Surrogate-model predictions

{"formula": "orthorhombic CaBr2(110) deposited on trigonal Ho2O2Se(0001)", "xc": "ML-r2SCAN+rVV10", "work of interfacial separation [J/m2]": 0.27}
{"formula": "Au(001)–NaTaO3(120) interface", "xc": "ML-r2SCAN+rVV10", "remark": "this method failed a lab check: a work of adhesion's change between two substrates", "work of separation (WoS) [J/m2]": 0.59}
{"formula": "trigonal Ta2C(01-11) deposited on cubic CsF(110)", "xc": "ML-r2SCAN+rVV10", "remark": "this method failed a lab check: work of separation", "work of interfacial separation [J/m2]": 0.81}
{"formula": "hexagonal Cd(10-10) deposited on fcc Cu(110)", "xc": "ML-r2SCAN+rVV10", "work of interfacial separation [J/m2]": 2.37}
{"formula": "Cd(0001)–Mo2N(001) interface", "xc": "ML-r2SCAN+rVV10", "remark": "this method has passed no lab check, and failed one on pairs that react", "work of separation (WoS) [J/m2]": 1.85}
{"formula": "tetragonal MoSi2(101) deposited on hexagonal Dy(10-10)", "xc": "ML-r2SCAN+rVV10", "work of interfacial separation [J/m2]": 3.6}
{"formula": "tetragonal Nb3Si(110) deposited on TaN(10-10) (P-62m)", "xc": "ML-r2SCAN+rVV10", "work of interfacial separation [J/m2]": 5.35}
{"formula": "P63/mmc InGaO3(10-10) on P42/mnm MgF2(110)", "xc": "ML-r2SCAN+rVV10", "work of interfacial separation [J/m2]": 0.62}
{"formula": "B2 PrHg(110) deposited on marcasite-type NiSb2(101)", "xc": "ML-r2SCAN+rVV10", "work of interfacial separation [J/m2]": 1.87}
{"formula": "fcc Cu(111) deposited on B1 KI(100)", "xc": "ML-r2SCAN+rVV10", "remark": "this method failed a lab check: work of separation", "work of interfacial separation [J/m2]": 0.43}
{"formula": "hexagonal Ti2InN(0001) deposited on hexagonal NbAu2(10-11)", "xc": "ML-r2SCAN+rVV10", "work of interfacial separation [J/m2]": 4.56}
{"formula": "cubic CoAl(110) deposited on rhombohedral KErTe2(10-14)", "xc": "ML-r2SCAN+rVV10", "remark": "this method failed a lab check: work of separation", "work of interfacial separation [J/m2]": 1.12}
{"formula": "CrB-type NiB(111) deposited on tetragonal NbAs(101)", "xc": "ML-r2SCAN+rVV10", "work of interfacial separation [J/m2]": 2.78}
{"formula": "P63/mmc C(0001) on Pnnm In4Se3(100)", "xc": "ML-r2SCAN+rVV10", "remark": "this method failed a lab check: work of separation", "work of interfacial separation [J/m2]": 0.3}
{"formula": "Mg(0001) on SiC(110) (zinc blende structure)", "xc": "ML-r2SCAN+rVV10", "remark": "this method failed its lab check", "work of separation (WoS) [J/m2]": 2.2}
{"formula": "Pm-3n Mo3Ga(110) on R-3 BaSnF6(01-12)", "xc": "ML-r2SCAN+rVV10", "remark": "this method failed a lab check: work of separation", "work of interfacial separation [J/m2]": 2}
{"formula": "face-centered cubic Rh(100) deposited on orthorhombic PtGe(101)", "xc": "ML-r2SCAN+rVV10", "work of interfacial separation [J/m2]": 3.92}
{"formula": "CsCl-type YAg(100) deposited on trigonal Mg3Nb6O11(11-20)", "xc": "ML-r2SCAN+rVV10", "remark": "this method failed a lab check: work of separation", "work of interfacial separation [J/m2]": 2.73}
{"formula": "cubic YH2(111) deposited on tetragonal NbRu(101)", "xc": "ML-r2SCAN+rVV10", "work of interfacial separation [J/m2]": 2.62}
{"formula": "rhombohedral perovskite LaCuO3(01-12) deposited on A15 Nb3Te(100)", "xc": "ML-r2SCAN+rVV10", "work of interfacial separation [J/m2]": 7.5}
{"formula": "P-6m2 NbN(10-11) on Pnma PdGe(011)", "xc": "ML-r2SCAN+rVV10", "work of interfacial separation [J/m2]": 2.77}
{"formula": "rhombohedral Bi(0001) deposited on cubic CoCr2O4(111)", "xc": "ML-r2SCAN+rVV10", "remark": "this method failed a lab check: work of separation", "work of interfacial separation [J/m2]": 0.68}
{"formula": "Fm-3m Au(110) on Ibam Ti6Ge5(011)", "xc": "ML-r2SCAN+rVV10", "work of interfacial separation [J/m2]": 3.39}
{"formula": "TaN(10-10) (P-6m2) deposited on cubic KMgF3(100)", "xc": "ML-r2SCAN+rVV10", "remark": "this method failed a lab check: work of separation", "work of interfacial separation [J/m2]": 1.11}
{"formula": "Pm-3m ErMg(111) on Fd-3m LuIr2(111)", "xc": "ML-r2SCAN+rVV10", "work of interfacial separation [J/m2]": 4.57}
{"formula": "Fd-3m LaNi2(111) on F-43m GaSb(111)A", "xc": "ML-r2SCAN+rVV10", "remark": "this method failed a lab check: work of separation", "work of interfacial separation [J/m2]": 2.43}
{"formula": "body-centered cubic V(110) deposited on cubic CoSi(110)", "xc": "ML-r2SCAN+rVV10", "work of interfacial separation [J/m2]": 4.46}
{"formula": "Cmcm BaPd(010) on Pnnm PtGe2(010)", "xc": "ML-r2SCAN+rVV10", "work of interfacial separation [J/m2]": 1.59}
{"formula": "Fddd TiGe2(010) on R-3m PtTe(0001)", "xc": "ML-r2SCAN+rVV10", "work of interfacial separation [J/m2]": 0.87}
{"formula": "α-Al(111) deposited on orthorhombic BaZnF4(110)", "xc": "ML-r2SCAN+rVV10", "remark": "this method failed a lab check: work of separation", "work of interfacial separation [J/m2]": 0.78}
{"formula": "trigonal Cs2PtC2(10-10) deposited on cubic CuCl(110)", "xc": "ML-r2SCAN+rVV10", "work of interfacial separation [J/m2]": 0.47}
{"formula": "CuZn(110)–MgWO4(−111) interface", "xc": "ML-r2SCAN+rVV10", "remark": "this method failed a lab check: a work of adhesion's change between two substrates", "work of separation (WoS) [J/m2]": 0.74}